Estimates, from a fitted model

# ML-estimated mean atomic volume [Å³]; ML-estimated incompressibility [gigapascals]; ML-estimated Debye temperature [kelvins]; ML-estimated linear thermal expansivity [10⁻⁶/K]; ML-estimated enthalpy of formation [eV/at.]
NaHo2CuSe4 is 24 53 230 14.1 -1.6
K4B2O5 is 15.8 38.8 330 24.5 -2.3
ordered Zr0.5Ti0.5As is 18.7 117 380 10.7 -1.1
Li6BrNF4 is 11.6 45.6 450 29.6 -2.4
K2CoBrNO4 is 18.6 22.6 220 30.1 -1.2
Al9Ce2CoGe2 is 18.5 90 390 14.1 -0.48
CuH6As2O9 is 10.0 39.1 380 13.8 -1.2
CuPC2S8 is 23 14.7 200 18.3 -0.04